Calculated results with some random noise added

A single P atom replacing In adjacent to the S-on-P substitution in cubic InP (space group F-43m) was studied in approximate HSE06, where its fixed-charge binding energy for P_In(0) + S_P(+1) → P_In–S_P(+1) equals 1 eV.
The nearest-neighbour configuration of a single Sn atom replacing Ge and the B_Ge substitutional defect in diamond-cubic Ge (space group Fd-3m) was studied in approximate HSE06, where its binding energy for all-neutral constituents equals -0.33 eV.
Within approximate HSE06, substitutional Al on the Ga site adjacent to substitutional Zn on the Ga site in InGaZnO4 (space group P2/m) (an ordered alloy) is found to have a complex binding energy with E_F at the valence band's top of -0.08 eV.
Within approximate HSE06, Cl at a site normally held by C with the Al-on-Si substitution as its nearest neighbour in 4H-SiC is found to have a binding energy of the neutral pair of 3.68 eV.
Hf occupying one Si site in the first coordination shell of interstitial Na in low quartz (SiO2) was studied in approximate HSE06 (remark: the host may rearrange around Hf_Si–Na_i(-1); the host may rearrange around Na_i(-1)), where its charge-conserving binding energy for Hf_Si(0) + Na_i(-1) → Hf_Si–Na_i(-1) equals 1.1 eV.
Within approximate HSE06, the Mg_Zr-N_O complex in monoclinic ZrO2 (space group P21/c) is found to have a binding energy evaluated at the conduction band's bottom of -0.71 eV.
Within approximate HSE06, a complex of a C_Al substitution and a fluorine atom occupying an oxygen site in α-Al2O3 (remark: C_Al–F_O can rearrange into a lower defect) is found to have a E_B (neutral) of 4.12 eV.
A complex of substitutional C on the N sublattice and interstitial O in β-Si3N4 (space group P63/m) was studied in approximate HSE06, where its pair binding energy (C_N(-1) + O_i(0) → C_N–O_i(-1)) equals 2.43 eV.
Al on Hf's site next to Y on Hf's site in polar orthorhombic HfO2 was studied in approximate HSE06, where its binding energy for all-neutral constituents equals 1.04 eV.
A single Y atom replacing Ti and the Y-on-Ti substitution on neighbouring sites in anatase TiO2 was studied in approximate HSE06 (remark: the host may rearrange around Y_Ti–Y_Ti(+1); the host may rearrange around Y_Ti(+1)), where its pair binding energy at total charge +1 equals -0.19 eV.
Within approximate HSE06, F on the O sublattice adjacent to a single N atom replacing O in bixbyite In2O3 (space group Ia-3) is found to have a defect-pair binding energy for F_O(+1) + N_O(-1) → F_O–N_O(0) of 0.87 eV.
The 1NN complex of the F interstitial with C substituting for N in wurtzite GaN was studied in approximate HSE06 (remark: C_N–F_i can rearrange into a lower defect; F_i can rearrange into a lower defect), where its charge-neutral pair binding energy equals 2.08 eV.
Within approximate HSE06, the Al_Zr-Si_Hf complex in Hf0.5Zr0.5O2 in hafnia's polar orthorhombic form, with Hf and Zr in alternate (001) planes is found to have a binding energy (attraction positive) for Al_Zr(-1) + Si_Hf(0) → Al_Zr–Si_Hf(-1) of 0.17 eV.
Within approximate HSE06, a complex of As at a Si site and P on the Ge site in zinc-blende SiGe (an ordered alloy) (remark: As_Si–P_Ge can rearrange into a lower defect) is found to have an energy gain upon As_Si(+1) + P_Ge(+1) + 2 e⁻ → As_Si–P_Ge(0) of 0.7 eV.
A single Zn atom replacing Al paired with the N vacancy at nearest-neighbour distance in w-AlN was studied in approximate HSE06, where its fixed-charge binding energy (q = -2) equals 0.87 eV.
Within approximate HSE06, a nearest-neighbor pair of a vacant gallium site and a S_O substitution in beta-Ga2O3 (space group C2/m) (remark: S_O–v_Ga can rearrange into a lower defect; v_Ga can rearrange into a lower defect) is found to have a binding energy (positive if they attract) (S_O(0) + v_Ga(0) → S_O–v_Ga(0)) of 4.29 eV.
A vacancy on the Al sublattice in the first coordination shell of substitutional C on the As site in zinc-blende AlAs (space group F-43m) was studied in approximate HSE06 (remark: C_As–v_Al can rearrange into a lower defect; v_Al can rearrange into a lower defect), where its binding energy of the -1 complex equals -0.01 eV.
Within approximate HSE06, P on Te's site next to a vacancy of Te in cubic ZnTe (remark: P_Te–v_Te can rearrange into a lower defect; v_Te can rearrange into a lower defect) is found to have a binding energy (Fermi level at mid-gap) of 0.37 eV.
Within approximate HSE06, the Bi_Si substitutional defect paired with the S-on-Si substitution at nearest-neighbour distance in Si-I is found to have a complex binding energy, Bi_Si(0) + S_Si(0) → Bi_Si–S_Si(0) of 1.24 eV.
Within approximate HSE06, a complex of an empty Ge lattice site and substitutional Si on the Ge site at nearest-neighbour separation in rutile GeO2 (remark: Si_Ge–v_Ge(+2) can rearrange into a lower defect; Si_Ge–v_Ge can rearrange into a lower defect; v_Ge(0) can rearrange into a lower defect; the host may rearrange around v_Ge(0); v_Ge can rearrange into a lower defect) is found to have a binding energy (positive if they attract) (Si_Ge(0) + v_Ge(0) + 2 h⁺ → Si_Ge–v_Ge(+2)) of 0.17 eV.
A vacant P site in the first coordination shell of a single N atom replacing P in zinc-blende GaP was studied in approximate HSE06 (remark: N_P–v_P can rearrange into a lower defect; v_P can rearrange into a lower defect), where its binding energy (positive if they attract) (N_P(0) + v_P(+3) → N_P–v_P(+3)) equals 0.58 eV.
The V_Zn-V_Zn complex in wurtzite ZnO was studied in approximate HSE06, where its fixed-charge binding energy for v_Zn(-2) + v_Zn(-1) → v_Zn–v_Zn(-3) equals -0.09 eV.
Within approximate HSE06, the 1NN complex of Li at a site normally held by Mg with the Li-on-Mg substitution in rock-salt MgO is found to have a binding energy for Li_Mg(-1) + Li_Mg(0) → Li_Mg–Li_Mg(-1) of 0.22 eV.
The Al_La-Si_La complex in A-La2O3 was studied in approximate HSE06, where its binding energy of the pair in charge state +2 equals -0.04 eV.
A complex of an Al_Y substitution and interstitial oxygen in cubic Y2O3 (space group Ia-3) was studied in approximate HSE06, where its pair binding energy at total charge 0 equals 0.87 eV.
Within approximate HSE06, the first-neighbour pair formed by C occupying one As site and one H atom in an interstitial position in CuAu-type InGaAs2 (an ordered alloy) is found to have an equilibrium binding energy at the conduction band's bottom of 1.22 eV.
The H interstitial in the first coordination shell of a vacancy on the Zn sublattice in zinc-blende ZnS was studied in approximate HSE06, where its binding energy for all-neutral constituents equals 3.46 eV.
Within approximate HSE06, a nearest-neighbor pair of Zn substituting for Cu and Mg in place of one Cu atom in Cu2O (space group Pn-3m) (remark: the host may rearrange around Mg_Cu–Zn_Cu(+1)) is found to have a fixed-charge binding energy (q = +1) of 0.56 eV.